ML-r2SCAN predicts that K3ReO2(CSb)4 (space group P-1) has a hole density of states mass of 1.85 m_e. ML-r2SCAN gives Li2CaScAl3O8 (space group P-1) a hole density of states mass of 6.9 m_e. ML-r2SCAN predicts that LiBaAs (space group Pnma) has a hole density of states mass of 0.75 m_e. ML-r2SCAN predicts that yttrium tantalate (space group C2/m) has a hole density of states mass of 6.3 m_e. ML-r2SCAN gives K3Rh2CrO6 (space group C2/m) a hole density of states mass of 9.6 m_e. ML-r²SCAN+rVV10 gives K3LuSe3 (space group P213) a hole density of states mass of 8.0 m_e. ML-r²SCAN+rVV10 predicts that BaSn2F8 (space group P-1) has a hole density of states mass of 7.1 m_e. ML-r²SCAN+rVV10 gives C32H22F2N6CuS4 (space group P-1) a hole density of states mass of 6.7 m_e. ML-r²SCAN+U predicts that BaGaSbO6 (space group P-1) has a hole density of states mass of 8.3 m_e. ML-r²SCAN+U predicts that Sr9Cr2Mo6W4O33 (space group Cm) has a hole density of states mass of 3.30 m_e. ML-r²SCAN+U predicts that SrV4O8 (space group C2/m) has a hole density of states mass of 2.93 m_e. ML-r2SCAN gives K3RbRu2O8 (space group P-3m1) a hole density of states mass of 16.9 m_e. ML-r2SCAN gives Ra2HfTeO6 (space group Fm-3m) a hole density of states mass of 1.84 m_e. ML-r2SCAN predicts that CsKHgF6 (space group P3m1) has a hole density of states mass of 16.5 m_e. ML-r2SCAN predicts that SrSbF5 (space group P-1) has a hole density of states mass of 7.6 m_e. ML-r²SCAN+U gives Cu2NbV3(PO4)6 (space group P1) a hole density of states mass of 11.8 m_e. ML-r²SCAN+rVV10 predicts that RbAgBr3 (space group C2/m) has a hole density of states mass of 1.89 m_e. ML-r2SCAN gives magnesium stannide (space group Fm-3m) a hole density of states mass of 1.32 m_e. ML-r²SCAN+U gives B2CoO5 (space group P1) a hole density of states mass of 6.5 m_e. ML-r²SCAN+rVV10 gives Te5H12Se5N4O10 (space group P-1) a hole density of states mass of 5.2 m_e. ML-r2SCAN predicts that AuTe(SO4)2 (space group P-1) has a hole density of states mass of 8.1 m_e. ML-r2SCAN gives CsHTa2O5 (space group Pnma) a hole density of states mass of 9.3 m_e. ML-r²SCAN+U predicts that NiPt3(SO4)4 (space group Pm) has a hole density of states mass of 3.80 m_e. ML-r²SCAN+rVV10 predicts that delafossite KCeS2 has a hole density of states mass of 23.1 m_e. ML-r²SCAN+rVV10 predicts that Cd3PdBr8 (space group C2/m) has a hole density of states mass of 4.9 m_e. ML-r2SCAN gives NdMnO4 (space group I41/amd) a hole density of states mass of 5.7 m_e. ML-r2SCAN predicts that TaGaSeO6 (space group P-31c) has a hole density of states mass of 1.90 m_e. ML-r²SCAN+U predicts that H2Na4Co2O5 (space group P42/mnm) has a hole density of states mass of 19.4 m_e. ML-r²SCAN+U predicts that Mg30CrPS32 (space group P4/mmm) has a hole density of states mass of 4.6 m_e. ML-r²SCAN+rVV10 predicts that Rb2SnCdCl6 (space group R-3) has a hole density of states mass of 2.23 m_e. ML-r²SCAN+rVV10 gives C10H8ClN3O4 (space group P21) a hole density of states mass of 8.7 m_e. ML-r2SCAN gives Mg3CdO4 (space group R-3m) a hole density of states mass of 5.5 m_e.